Surrogate-model predictions

1. monoclinic HfO2 (P21/c), complex of In substituting for Hf and substitutional Y on the Hf sublattice: surrogate HSE06 binding energy of the pair in charge state +1 0.99 eV